formula  symmetry  case  method  remark  result
Ba3La(BO3)3  R-3  -  ML-HSE06  -  estimated band gap 6.10 eV
CsIr2B2  Fddd  -  ML-r2SCAN+rVV10  -  formation energy -0.24 eV/atom
Cr3Fe3Cu2Sb24  P3m1  -  ML-r2SCAN  -  shear modulus 43.6 GPa
Sn  I41/amd  dilute Hf dopant  ML-r2SCAN  -  heat of solution from its element 0.70 eV
FePd2Ca  P4/mmm  neutral vacant calcium site (Va_Ca), calcium-rich environment  ML-r2SCAN  -  formation energy 2.37 eV
In0.4375Ga0.5625As0.625P0.375/GaAs on a (001) GaAs substrate  -  -  ML-HSE06 with spin–orbit coupling  this method failed a lab check  hole barrier from the first layer into the second -0.04 eV
CuAu2TaSe4  R3m  Se migration by the interstitial mechanism, path: the easiest  ML-r2SCAN+rVV10 on a learned potential's paths  -  migration barrier 0.38 eV
KLi3PtS4  P-43m  -  ML-HSEsol  -  estimated band gap 0.85 eV
Ba3LaO4  R-3m  neutral O vacancy, O-rich  ML-r2SCAN  -  formation energy 6.59 eV
ordered Ga0.75Al0.25As  P-43m  Al–Ga antisite pair, charge: 0  ML-r2SCAN+rVV10  -  energy to exchange two nearby atoms -0.02 eV
diamond(111) covered by NiZn  -  -  ML-r2SCAN  -  interface energy 3.54 J/m²
O4Ga7  Imm2  -  ML-r2SCAN  -  shear modulus 31.9 GPa